According to an ML model of the study of adsorption in HSE06 (starting from r2SCAN's structures), a (111) slab of orthorhombic ordered YAl₁.₅Ga₀.₅ (Pmm2) has a hybrid-DFT (HSE06) adsorption energy for *F of -2.13 eV.

According to an ML model of the study of adsorption in HSE06+D4 (starting from r2SCAN's structures), the (110) surface of ZrAu2 (I4/mmm) has a N adsorption energy (HSE06+D4) of -0.40 eV.

At the ML-RPBE level, a (101̄4) slab of rhombohedral lanthanum barium manganese oxide (La₂BaMnO₆) (R3̄) shows a ΔE_O (RPBE) of 1.75 eV.

At the ML-RPBE level, a (103) slab of orthorhombic La-Pd-Zn-Al compound LaPd₂ZnAl₄ (Immm) shows a ΔE_H (RPBE) of -0.24 eV.

According to an ML model of the study of adsorption in HSE06 (starting from r2SCAN's structures), a (112̄3) slab of rhombohedral rhodium indium antimonide (Rh₇InSb₁₃) (R3) has a hybrid-DFT (HSE06) adsorption energy for *H of -0.22 eV.

According to an ML model of the study of adsorption in HSE06+D4 (starting from r2SCAN's structures), a (101) slab of triclinic Cs₈Zn₁₁GeS₁₆ (P1) has a CO adsorption energy (HSE06+D4) of -0.53 eV.

According to ML-RPBE, a (100) slab of orthorhombic Co-Au-Al compound CoAu₄Al₄ (Pbcm) has a RPBE adsorption energy of OH of -0.77 eV.

At the ML model of the study of adsorption in HSE06+D4 (starting from r2SCAN's structures) level, a (011̄) slab of triclinic nickel zinc phosphide (Ni₈ZnP₂) (P1̄) shows a H adsorption energy (HSE06+D4) of -0.92 eV.